Estimated by a model fitted to DFT

With ML-predicted HSE06, we obtain for As on Si's site next to Mg on Si's site in 3C-SiC (space group F-43m) (remark: shallow levels aren't counted) a +1/0 level, VBM-referenced of 0.23 eV.
With ML-HSE06, we obtain for substitutional Y on the B site and Zr on the B sublattice side by side in cubic BN (remark: shallow levels aren't counted) a transition level above valence band (0/-1) of 4.98 eV.
With ML-estimated HSE06, we obtain for a single Cl interstitial in the first coordination shell of the B-on-Mg substitution in rock-salt MgO (remark: shallow levels aren't counted) a transition level for +1/0 relative to the VBM of 3.4 eV.
Calculations on the nearest-neighbour pair of the O interstitial and Mg occupying one C site in diamond with ML-HSE06 (remark: shallow levels aren't counted) yield a 0/-1 ionization level above the VBM of 3.16 eV.
With surrogate HSE06, we obtain for a nearest-neighbor pair of substitutional yttrium on the gallium sublattice and calcium replacing a gallium atom in β-Ga2O3 (space group C2/m) (remark: shallow levels aren't counted) a ε(0/-1) above the valence band maximum of 0.85 eV.
With ML-predicted HSE06, we obtain for N at an O site paired with interstitial Cu in α-quartz SiO2 (remark: shallow levels aren't counted) a ε(+2/+1) referenced to the valence band edge of 0.73 eV.
Calculations on the Nb_Zn-Sc_Zn complex in B4 ZnO with estimated HSE06 (remark: shallow levels aren't counted) yield an energy of the +4/+3 transition above the valence band top of 1.08 eV.
Calculations on a nearest-neighbor pair of a Zr_Al substitution and W replacing an Al atom in θ-Al2O3 with ML-HSE06 (remark: shallow levels aren't counted) yield a 0/-1 thermodynamic level (from VBM) of 5.56 eV.
Calculations on the Zr_Ga-Na_i complex in zinc-blende GaAs with estimated HSE06 (remark: shallow levels aren't counted) yield a ε(+2/0) referenced to the valence band edge of 1.22 eV.
With ML-predicted HSE06, we obtain for the Si_N-Be_i pair in beta-Si3N4 (remark: shallow levels aren't counted) a +1/-1 level, VBM-referenced of 4.28 eV.
With ML-predicted HSE06, we obtain for Zn substituting for Y beside a Be atom occupying an Y site in cubic Y2O3 (space group Ia-3) (remark: shallow levels aren't counted) a ε(0/-1) − E_V of 1.55 eV.
With ML-HSE06, we obtain for lutetium substituting for hafnium paired with silicon in place of one oxygen atom in HfO2 (space group Pca21) (remark: shallow levels aren't counted) a ε(-1/-2) referenced to the valence band edge of 3.63 eV.
With ML-estimated HSE06, we obtain for Cu on Ga's site next to Fe on Ga's site in zinc-blende GaP (space group F-43m) (remark: shallow levels aren't counted) a -2/-3 level, VBM-referenced of 1.58 eV.
Calculations on an In_Al substitution next to a Cr_i interstitial in wurtzite AlN (space group P63mc) with ML-HSE06 (remark: shallow levels aren't counted) yield a E(+2/+1) − E_VBM of 1.9 eV.
Calculations on I on the Te sublattice directly beside the W_Cd substitutional defect in zinc-blende CdTe with surrogate HSE06 (remark: shallow levels aren't counted) yield a transition level above valence band (+3/+2) of 0.24 eV.
Calculations on the Ga_P-V_In complex in zinc-blende InP (space group F-43m) with ML-HSE06 (remark: shallow levels aren't counted) yield a +2/+1 ionization level above the VBM of 0.28 eV.